Machine-learning estimates, not calculations

estimated r2SCAN+rVV10 gives a HfH₂(101)/fcc Co(100) stack an interface separation energy of 3.54 J m⁻². estimated r2SCAN+rVV10 gives I4/mcm Pt3Ge(211) on Fm-3m TiN(100) an interface separation energy of 2.06 J m⁻². estimated r2SCAN+rVV10 predicts that Pm-3m ScPt3(110) on I4/mmm WSi2(110) has an interface separation energy of 4.63 J m⁻². estimated r2SCAN+rVV10 gives a RuAl(110) coating on SiO₂(0001) (quartz type) (remark: this method failed a lab check: a work of adhesion's change between two substrates) a work of interfacial separation per unit area of 0.32 J m⁻². estimated r2SCAN+rVV10 predicts that an InP(110)/ZnGeAs₂(101) stack has an interface separation energy of 0.91 J m⁻². estimated r2SCAN+rVV10 predicts that Fm-3m CoSi2(111) on Cmcm Ca3VN3(010) (remark: this method failed a lab check: work of separation) has an interface separation energy of 1.43 J m⁻². estimated r2SCAN+rVV10 predicts that a Th(100)/Ti₅Si₃(10-10) stack has an interface separation energy of 2.83 J m⁻². estimated r2SCAN+rVV10 gives a NbGe₂(10-11)/FeNi(100) stack an interface separation energy of 3.52 J m⁻².